Estimates, from a fitted model

Columns: ML-estimated band gap energy [eV]; ML-estimated volume per atom [Å³]
Hg₃O₂Br₂ is 2.22 21.7
Bi₄GdYb₃Te₆Se₆ is 0.26 30.0
Mn₀.₉₃Zn₀.₀₇Ga₂Se₄ [No. 121] is 2.46 24.7
AgKS is 1.87 24.4
Al₄Gd₂Sr₆O₁₅ is 5.98 14.30
AlPrCu₂Se₄ is 1.93 22.1
Cd3P0.6As1.4 is 0.18 24.6
YTa₀.₉₈Nb₀.₀₂O₄ is 4.94 12.24
Hg₀.₄Mg₀.₆In₂Se₄ is 1.47 27.3
CaCu3S12Ti4 is 0.35 18.19
YTaSe2O8 is 4.21 13.65
Co2HgSn0.15Ge0.85SSe3 is 1.08 20.9
KNdO2 is 5.07 17.65
RbYbW₂O₈ is 4.26 13.48
V₃Sr₅BrO₁₂ is 3.65 15.95
KGe₂As₃ is 0.98 26.7
Zn0.68Mn0.32Ga2Se4 is 2.41 24.3
Te0.53WSe1.47 is 1.42 21.7
Li₀.₉Mg₀.₁Si₂N₃ is 6.24 9.90
Hf₀.₄₁₅La₀.₄₁₅GeTe₄ is 0.40 30.9
Eu₂.₄Ba₀.₆In₂P₄ is 0.53 26.0
InTlGe₂Se₆ is 1.83 27.4
SmTl₀.₂₅K₀.₇₅S₂ is 2.87 27.1
Mg12As2Te3O26 is 4.60 10.86